Neural-network predictions for known or invented materials:

Q: What does ML-RPBE give for the (001) surface of Ni2HgSnTe4 [I-42m]?
A: The RPBE-calculated nitrogen adsorption energy ΔE_N* is 2.04 eV.